Provenance: each value below was estimated by a machine-learned model emulating the named method, and none was calculated or measured. Some random noise has been added.

In ML-predicted r2SCAN, the dopant segregation energy (positive if the dopant prefers the semiconductor interior to every interface site) associated with a substitutional Zn atom at the Si(001) face beneath a layer of amorphous Hf0.6Mg0.4O1.6 (remark: an idealized interface; a learned potential made the glass) is -0.2 eV.
The solute segregation energy (energy with the dopant at its preferred interface site less that with it in the semiconductor) for the Mg/Si(111) heterointerface hosting one Te atom in place of a host Si atom (remark: an idealized interface), according to ML-predicted r2SCAN, is -1.3 eV.
If ML-predicted r2SCAN is used for an interface between AuGa and SiGe(001) containing Mg occupying one Si site (remark: an idealized interface), the resulting solute segregation energy (energy with the dopant at its preferred interface site less that with it in the semiconductor) is -1.7 eV.
The ML-predicted r2SCAN functional places the interface segregation energy for interstitial Al at the boundary between Si(110) and a film of GdSi2 (remark: an idealized interface) at about -2.35 eV.
Based on ML-predicted r2SCAN, the segregation energy (minimum dopant energy over interface sites minus its energy within the semiconductor) for one Ag atom in an interstitial position located at the Si(001)/ScCu (relaxed from COD 1523972) boundary (remark: an idealized interface) is estimated at -2.3 eV.
Here the bulk-to-interface segregation energy for Sn occupying one Ge site at the Ge(111) face beneath a layer of Zr (remark: an idealized interface) is given by ML-predicted r2SCAN as -0.2 eV.
When Zr5Si3 on Si(111) with an interstitial W atom at the interface (remark: an idealized interface) is treated with ML-predicted r2SCAN, the bulk-to-interface segregation energy is about -3.7 eV.
For the best-site segregation energy (interface minus semiconductor interior) for the Ga/Si(110) interface with Se occupying one Si site (remark: an idealized interface), the ML-predicted r2SCAN value is -2.0 eV.
